Mg on Li's site in Li3InN2 in P21/c was studied in ML-r2SCAN with HSE06 band edges (remark: further charges may be stable), where its transition level above valence band (+1/0) equals 2.20 eV. crystalline Ca3IrN4 on amorphous HfO2 was studied in ML-DFT (r2SCAN) (remark: a learned potential made the glass; this method failed a lab check), where its effective work function equals 3.77 eV. Within ML-r2SCAN with HSE06 band edges, an AuCu$_3$ contact on Si(110), with Hf segregation (remark: this method failed a lab check) is found to have an electron barrier of 0.48 eV. RaCu2ThS4 in C2/m was studied in ML-hybrid DFT (HSE06), where its estimated band gap equals 1.97 eV.